Y9Ti3Sb20Ir3Au (Pnma)
functional: ML-r2SCAN meta-GGA
plasmonic quality factor −ε1/ε2 at 633 nm: 0.00

ScRhZn (Pnma)
functional: ML-r2SCAN meta-GGA
plasmonic quality factor −ε1/ε2 at 633 nm: 0.07

CaZr15 (P-6m2)
functional: ML-r2SCAN meta-GGA
plasmonic quality factor −ε1/ε2 at 633 nm: 0.14

La3YGe16Rh2 (P4/nmm)
functional: ML-r2SCAN meta-GGA
plasmonic quality factor −ε1/ε2 at 633 nm: 0.07

V4WB2P2 (Cmce)
functional: ML-r2SCAN meta-GGA
plasmonic quality factor −ε1/ε2 at 633 nm: 0.02

Y3Mg3AlZnGa (Cm)
functional: ML-r2SCAN meta-GGA
plasmonic quality factor −ε1/ε2 at 633 nm: 0.25

Sr4Au3Hf (Pmm2)
functional: ML-r2SCAN meta-GGA
plasmonic quality factor −ε1/ε2 at 633 nm: 0.53

MgPd4Fe4 (I4/mmm)
functional: ML-r2SCAN meta-GGA
plasmonic quality factor −ε1/ε2 at 633 nm: 0.40